Estimates for ideal, clean interfaces

[estimated r²SCAN+rVV10] rutile RuO2(100)/orthorhombic NiSi(001) interface: work of separation = 2.58 J/m^2
[estimated r²SCAN+rVV10] orthorhombic AuSn4(001)/tetragonal ZrH2(101) interface: work of separation = 1.36 J/m^2